Approximate values from a learned model for materials that may not exist (not calculations)

compound; functional; remark; result
rhombohedral KTbS2(10-14)/tetragonal PtS(110); ML-r2SCAN+rVV10 with HSE06 band edges; 4f levels left out; valence-band edge of KTbS2 above that of PtS -1.00 eV
tetragonal Ga2AsP(100) [zincblende (110)]/cubic GeTe(110); ML-r2SCAN+rVV10 with HSE06 band edges; -; valence-band edge of Ga2AsP above that of GeTe -0.69 eV
cubic Rb2O(111)/cubic KTaO3(100); ML-r2SCAN+rVV10 with HSE06 band edges; -; valence-band edge of Rb2O above that of KTaO3 2.78 eV
tetragonal BaS3(100)/cubic BeTe(110), lattice match 2; ML-r2SCAN+rVV10 with HSE06 band edges; -; valence-band edge of BaS3 above that of BeTe -1.14 eV
Fd-3m ZnGa2O4(110) on F-43m CdTe(110), fit 3; ML-r2SCAN+rVV10 with HSE06 band edges; -; valence-band edge of ZnGa2O4 above that of CdTe -2.63 eV
rhombohedral Bi2Te2Se(0001)/cubic BaSnO3(100); ML-r2SCAN+rVV10 with HSE06 band edges; -; valence-band edge of Bi2Te2Se above that of BaSnO3 1.11 eV
cubic BAs(110)/cubic Cu3NbS4(100); ML-r2SCAN+rVV10 with HSE06 band edges; -; valence-band edge of BAs above that of Cu3NbS4 0.54 eV
cubic Cu3TaS4(110)/cubic BN(100), lattice match 2; ML-r2SCAN+rVV10 with HSE06 band edges; -; valence-band edge of Cu3TaS4 above that of BN 0.48 eV
tetragonal SnF4(001)/tetragonal SrMoO4(112); ML-r2SCAN+rVV10 with HSE06 band edges; -; valence-band edge of SnF4 above that of SrMoO4 -3.64 eV
tetragonal BaTiO3(100)/orthorhombic SrHfO3(001); ML-r2SCAN+rVV10 with HSE06 band edges; -; valence-band edge of BaTiO3 above that of SrHfO3 0.41 eV
rhombohedral RbYS2(10-14)/cubic MgSe(100), lattice match 2; ML-r2SCAN+rVV10 with HSE06 band edges; -; valence-band edge of RbYS2 above that of MgSe -0.65 eV
R-3m Ba2NF(10-14) on Pm-3m CaGeO3(100); ML-r2SCAN+rVV10 with HSE06 band edges; -; valence-band edge of Ba2NF above that of CaGeO3 1.86 eV
cubic NaBr(110)/cubic KBr(110); ML-r2SCAN+rVV10 with HSE06 band edges; -; valence-band edge of NaBr above that of KBr 0.10 eV
orthorhombic BaAu2P4(001)/tetragonal SrO2(001); ML-r2SCAN+rVV10 with HSE06 band edges; -; valence-band edge of BaAu2P4 above that of SrO2 1.79 eV
hexagonal ZnS(0001)B [4H polytype]/orthorhombic Cs2S(101); ML-r2SCAN+rVV10 with HSE06 band edges; -; valence-band edge of ZnS above that of Cs2S -1.52 eV
tetragonal CuGaS2(101)/orthorhombic GeSe(001); ML-r2SCAN+rVV10 with HSE06 band edges; -; valence-band edge of CuGaS2 above that of GeSe -0.57 eV
monoclinic HgCdO2(010)/rhombohedral RbSmO2(10-11); ML-r2SCAN+rVV10 with HSE06 band edges; 4f levels left out; valence-band edge of HgCdO2 above that of RbSmO2 0.15 eV
monoclinic HfSe3(001)/tetragonal MgF2(100); ML-r2SCAN+rVV10 with HSE06 band edges; -; valence-band edge of HfSe3 above that of MgF2 5.79 eV
cubic Li3NbO4(100)/rhombohedral Al2O3(11-23), lattice match 4; ML-r2SCAN+rVV10 with HSE06 band edges; -; valence-band edge of Li3NbO4 above that of Al2O3 -0.35 eV
orthorhombic Sb2S3(100)/rhombohedral RbLaSe2(10-14); ML-r2SCAN+rVV10 with HSE06 band edges; -; valence-band edge of Sb2S3 above that of RbLaSe2 -0.29 eV
hexagonal Al5C3N(0001)/cubic Si(100), lattice match 3; ML-r2SCAN+rVV10 with HSE06 band edges; -; valence-band edge of Al5C3N above that of Si -1.09 eV
tetragonal Ba3In2O6(001)/cubic CoAl2O4(100); ML-r2SCAN+rVV10 with HSE06 band edges; -; valence-band edge of Ba3In2O6 above that of CoAl2O4 0.39 eV
cubic PbTe(100)/rhombohedral CaSnO3(01-12); ML-r2SCAN+rVV10 with HSE06 band edges; -; valence-band edge of PbTe above that of CaSnO3 2.96 eV
tetragonal AlInAs2(112) [zincblende (110)]/hexagonal BN(0001); ML-r2SCAN+rVV10 with HSE06 band edges; -; valence-band edge of AlInAs2 above that of BN 1.49 eV
tetragonal Hg2GeSe4(001)/cubic GeTe(100); ML-r2SCAN+rVV10 with HSE06 band edges; -; valence-band edge of Hg2GeSe4 above that of GeTe -1.33 eV
cubic YPtSb(110)/monoclinic MnPS3(001); ML-r2SCAN+rVV10 with HSE06 band edges; -; valence-band edge of YPtSb above that of MnPS3 2.53 eV
tetragonal SnO(001)/tetragonal Cu2ZnSnSe4(001); ML-r2SCAN+rVV10 with HSE06 band edges; -; valence-band edge of SnO above that of Cu2ZnSnSe4 0.31 eV
tetragonal RuIn3(001)/tetragonal SnO2(100); ML-r2SCAN+rVV10 with HSE06 band edges; -; valence-band edge of RuIn3 above that of SnO2 3.28 eV
Pmn21 Cu2HgSiS4(010) on R-3c Al2O3(0001); ML-r2SCAN+rVV10 with HSE06 band edges; -; valence-band edge of Cu2HgSiS4 above that of Al2O3 1.43 eV
cubic NaH(100)/SiO2(001) (P4_12_12); ML-r2SCAN+rVV10 with HSE06 band edges; -; valence-band edge of NaH above that of SiO2 3.31 eV
P42/mnm MgF2(110) on Cmc21 Ag2GeS3(100); ML-r2SCAN+rVV10 with HSE06 band edges; -; valence-band edge of MgF2 above that of Ag2GeS3 -5.21 eV
cubic LiI(110)/cubic BeSe(110); ML-r2SCAN+rVV10 with HSE06 band edges; -; valence-band edge of LiI above that of BeSe -0.48 eV